According to ML-r2SCAN, Co₆Ge (Pbcm) has a spontaneous magnetization of 1.53 T.